Estimates for ideal, clean interfaces

orthorhombic ScGe₂(021)/cubic LaRu₂(110) interface
functional: ML-estimated r2SCAN+rVV10
interfacial work of separation: 3.4 J/m2

Rh(001)/CaWO₄(112)
functional: ML-estimated r2SCAN+rVV10
remark: this method failed a lab check: a work of adhesion's change between two substrates
interfacial work of separation: 1 J/m2

hexagonal YB₂(101̄1)/cubic PtAl(100) interface
functional: ML-estimated r2SCAN+rVV10
interfacial work of separation: 3.1 J/m2

orthorhombic Sr₂PdO₃(001)/orthorhombic BaH₂(001) interface
functional: ML-estimated r2SCAN+rVV10
interfacial work of separation: 0.8 J/m2

rhombohedral SnSb₂Te₄(0001)/cubic CdF₂(110) interface
functional: ML-estimated r2SCAN+rVV10
interfacial work of separation: 0.3 J/m2

cubic ZrC(100)/antiperovskite Ti₃InN(100) interface
functional: ML-estimated r2SCAN+rVV10
interfacial work of separation: 2.7 J/m2

P-3m1 Sb2Te(0001) on Pm-3m TiTc(100)
functional: ML-estimated r2SCAN+rVV10
interfacial work of separation: 3 J/m2

B2 HoRh(110)/β-ZrMo₂O₈(001) interface
functional: ML-estimated r2SCAN+rVV10
remark: this method failed a lab check: work of separation
interfacial work of separation: 2.3 J/m2

perovskite Ti₃AlN(110)/orthorhombic BaZnF₄(010) interface
functional: ML-estimated r2SCAN+rVV10
remark: this method failed a lab check: work of separation
interfacial work of separation: 1.6 J/m2

cubic CsPbF₃(100)/orthorhombic Ta₃I₇(001) interface
functional: ML-estimated r2SCAN+rVV10
interfacial work of separation: 0.2 J/m2

cubic RhSi(110)/half-Heusler ThNiSn(110) interface
functional: ML-estimated r2SCAN+rVV10
remark: this method failed a lab check: work of separation
interfacial work of separation: 3.1 J/m2

hexagonal WB₂(101̄2)/cubic NbN(100) interface
functional: ML-estimated r2SCAN+rVV10
interfacial work of separation: 3.2 J/m2

cubic Laves phase YPt₂(100)/trigonal Sm₂O₂S(011̄1) interface
functional: ML-estimated r2SCAN+rVV10
remark: this method failed a lab check: work of separation
interfacial work of separation: 1.5 J/m2

tetragonal Zr₂Si(001)/rutile IrO₂(100) interface
functional: ML-estimated r2SCAN+rVV10
interfacial work of separation: 6.4 J/m2

Pnma NiGe(011) on C2/m AlWO4(20-1)
functional: ML-estimated r2SCAN+rVV10
remark: this method failed a lab check: work of separation
interfacial work of separation: 0.7 J/m2

hexagonal WN(101̄0)/rhombohedral RbHoSe₂(101̄4) interface
functional: ML-estimated r2SCAN+rVV10
remark: this method failed a lab check: work of separation
interfacial work of separation: 0.5 J/m2

orthorhombic LaGaO₃(110)/monoclinic Nb₂O₅(100) interface
functional: ML-estimated r2SCAN+rVV10
interfacial work of separation: 1.6 J/m2

hexagonal Tm(0001)/bcc Mo(110) interface
functional: ML-estimated r2SCAN+rVV10
interfacial work of separation: 3.6 J/m2

L12 NbIr₃(110)/orthorhombic NiGe(101) interface
functional: ML-estimated r2SCAN+rVV10
interfacial work of separation: 4.2 J/m2

P63/mcm Hf5Al3N(10-10) on Fm-3m Co(110)
functional: ML-estimated r2SCAN+rVV10
interfacial work of separation: 4.2 J/m2

Ca(001)/Li₂CO₃(001)
functional: ML-estimated r2SCAN+rVV10
remark: this method failed a lab check: a work of adhesion's change between two substrates
interfacial work of separation: 0.6 J/m2

A15 Nb₃Te(110)/tetragonal Nb₃Si₂(100) interface
functional: ML-estimated r2SCAN+rVV10
interfacial work of separation: 4.6 J/m2

Pm-3n W(100) on Cmcm Pd3Te2(010)
functional: ML-estimated r2SCAN+rVV10
interfacial work of separation: 3.4 J/m2

SiO₂(001) (P4₁2₁2)/rhombohedral UO₂F₂(0001) interface
functional: ML-estimated r2SCAN+rVV10
interfacial work of separation: 1.2 J/m2

tetragonal MoSi₂(110)/cubic LaSn₃(111) interface
functional: ML-estimated r2SCAN+rVV10
interfacial work of separation: 2 J/m2

Pt(001) on C-ended Ti3AlC(111) (antiperovskite structure)
functional: ML-estimated r2SCAN+rVV10
remark: this method has passed no lab check, and failed one on pairs that react
interfacial work of separation: 5.5 J/m2

cubic LuMg(111)/bcc Mo(111) interface
functional: ML-estimated r2SCAN+rVV10
interfacial work of separation: 3.6 J/m2

cubic Yb(111)/cubic AlP(111)A interface
functional: ML-estimated r2SCAN+rVV10
remark: this method failed a lab check: work of separation
interfacial work of separation: 1.8 J/m2

Fm-3m Pt(100) on Fm-3m Au(100)
functional: ML-estimated r2SCAN+rVV10
interfacial work of separation: 3.4 J/m2

cubic LaPd₃(110)/orthorhombic Fe₃Al₂Si₄(010) interface
functional: ML-estimated r2SCAN+rVV10
interfacial work of separation: 3.7 J/m2

monoclinic Co₂Al₉(001)/CsCl-type TmTl(110) interface
functional: ML-estimated r2SCAN+rVV10
interfacial work of separation: 2.3 J/m2

hexagonal YCu₅(0001)/orthorhombic PdSe₂(001) interface
functional: ML-estimated r2SCAN+rVV10
remark: this method failed a lab check: work of separation
interfacial work of separation: 2 J/m2